These calculated values have been blurred a little, so none is exact.

Note that the approximate DFT-HSE06 E_b (neutral pair from neutral constituents, isolated defects minus complex) for a defect pair of fluorine in an interstitial position and niobium on the zirconium site (F(i)–Nb(Zr)) in monoclinic zirconia (#14) (remark: Nb_Zr–F_i can rearrange into a lower defect; the host may rearrange around F_i(0); F_i can rearrange into a lower defect) is about 2.63 eV.
Method: approximate DFT-HSE06; property: E_b (neutral pair from neutral constituents, isolated defects minus complex); structure: a defect pair of nitrogen on the oxygen site and lanthanum on the zirconium site (NO–LaZr) in monoclinic zirconia; value: 1.6 eV.
In approximate DFT-HSE06, the E_b (neutral pair from neutral constituents, isolated defects minus complex) associated with a defect pair of indium on the gallium site and boron on the gallium site (InGa–BGa) in zinc-blende gallium arsenide (#216) is 0.33 eV.
Evaluating the E_b (neutral pair from neutral constituents, isolated defects minus complex) for a defect pair of germanium on the gallium site and chlorine on the oxygen site (GeGa–ClO) in β-gallium oxide with approximate DFT-HSE06 gives about -0.10 eV.
The table lists the approximate DFT-HSE06 E_b (neutral pair from neutral constituents, isolated defects minus complex) for a defect pair of fluorine in an interstitial position and magnesium on the hafnium site (F(i)–Mg(Hf)) in m-hafnium oxide (remark: Mg_Hf–F_i(-1) can rearrange into a lower defect; Mg_Hf–F_i can rearrange into a lower defect; the host may rearrange around F_i(0); F_i can rearrange into a lower defect) as about 0.17 eV.
The E_b (neutral pair from neutral constituents, isolated defects minus complex) that approximate DFT-HSE06 assigns to a defect pair of titanium on the hafnium site and strontium on the hafnium site (TiHf–SrHf) in ordered Hf0.5Zr0.5O2 (#7, ordered mixed crystal) (remark: the host may rearrange around Sr_Hf–Ti_Hf(0)) is 0.80 eV.
We report the approximate DFT-HSE06 E_b (neutral pair from neutral constituents, isolated defects minus complex) for a defect pair of lithium in an interstitial position and calcium on the gallium site (Li(i)–Ca(Ga)) in beta-gallium oxide as 3.73 eV.
For a defect pair of sulfur on the nitrogen site and iron on the gallium site (SN–FeGa) in hexagonal gallium nitride, the E_b (neutral pair from neutral constituents, isolated defects minus complex) expected from approximate DFT-HSE06 is 1.54 eV.
In this work, the E_b (neutral pair from neutral constituents, isolated defects minus complex) for a defect pair of phosphorus on the nitrogen site and iron on the gallium site (PN–FeGa) in wurtzite gallium nitride (#186) at the approximate DFT-HSE06 level is 0.2 eV.
The approximate DFT-HSE06 E_b (neutral pair from neutral constituents, isolated defects minus complex) for a defect pair of cadmium on the gallium site and cadmium on the gallium site (CdGa–CdGa) in wurtzite gallium nitride (#186) is 0.09 eV.
If approximate DFT-HSE06 is used for Na on Sn's site next to Y on Sn's site in alpha-SnO (P4/nmm), the resulting E_b (neutral pair from neutral constituents, isolated defects minus complex) is about 0.97 eV.
At the approximate DFT-HSE06 level, the E_b (neutral pair from neutral constituents, isolated defects minus complex) for a defect pair of lithium in an interstitial position and boron on the silicon site (Li(i)–B(Si)) in quartz (silica) (#154) is 6.59 eV.
If approximate DFT-HSE06 is used for a defect pair of a missing aluminum atom and boron on the aluminum site (VAl–BAl) in wurtzite aluminum nitride (remark: B_Al–v_Al can rearrange into a lower defect; v_Al can rearrange into a lower defect), the resulting E_b (neutral pair from neutral constituents, isolated defects minus complex) is about 0.70 eV.
The table lists the approximate DFT-HSE06 E_b (neutral pair from neutral constituents, isolated defects minus complex) for a defect pair of titanium on the silicon site and boron on the silicon site (TiSi–BSi) in β-silicon nitride as about 0.17 eV.
We report the approximate DFT-HSE06 E_b (neutral pair from neutral constituents, isolated defects minus complex) for a defect pair of phosphorus on the silicon site and gallium on the silicon site (PSi–GaSi) in 4H-silicon carbide as about 3.6 eV.
Within approximate DFT-HSE06, the E_b (neutral pair from neutral constituents, isolated defects minus complex) for a defect pair of hydrogen in an interstitial position and silicon on the yttrium site (H(i)–Si(Y)) in cubic yttrium oxide comes to about 3.1 eV.
